Zr72Ni28 glass / ML-DFT (r2SCAN) (remark: a learned potential made the glass) / formation energy -0.15 eV/atom
amorphous Ga13Ge9Se78 / ML-r²SCAN+rVV10 (remark: a learned potential made the glass) / formation energy -0.20 eV/atom
Co60Al20Zr11Cr9 glass / ML-DFT (r2SCAN) (remark: a learned potential made the glass) / formation energy -0.05 eV/atom
Al0.37Si0.35Sn0.28ON0.54 glass / ML-r²SCAN+rVV10 (remark: a learned potential made the glass) / formation energy -2.04 eV/atom